Surrogate-model predictions

P-4m2 AlGaAs2(001) [zincblende (100)] on Fm-3m CaSe(100) / ML-r2SCAN+rVV10 / work of separation: 0.74 J/m²
MnGa(001) on top of CuInS2(103) / ML-r2SCAN+rVV10 (remark: this method failed a lab check: work of separation) / work of separation: 2.4 J/m²
SrSnO3(010) on top of SrO2(001) / ML-r2SCAN+rVV10 / work of separation: 0.71 J/m²
CoSi2(110) on top of Pd3Te2(010) / ML-r2SCAN+rVV10 / work of separation: 2.38 J/m²
HfC(100) on top of Cu3Au(100) / ML-r2SCAN+rVV10 / work of separation: 2.7 J/m²
Pnma SrCaSi(100) on Pm-3m Ca3PN(100) / ML-r2SCAN+rVV10 / work of separation: 1.33 J/m²
KH(110) on top of rhombohedral LaAlO3(01-12) / ML-r2SCAN+rVV10 / work of separation: 1.06 J/m²
Co2MnAl(111) on top of Ba2ZnN2(110) / ML-r2SCAN+rVV10 (remark: this method failed a lab check: work of separation) / work of separation: 2.45 J/m²
MoP(0001) on top of KNdS2(0001) / ML-r2SCAN+rVV10 (remark: this method failed a lab check: work of separation) / work of separation: 0.57 J/m²
SrHg(100) on top of Zr3O(10-11) / ML-r2SCAN+rVV10 / work of separation: 2.13 J/m²
MgBe2N2(0001) on top of trigonal GeO2(10-11) / ML-r2SCAN+rVV10 / work of separation: 1.84 J/m²
TaIr3(111) on top of BaPd(010) / ML-r2SCAN+rVV10 / work of separation: 2.11 J/m²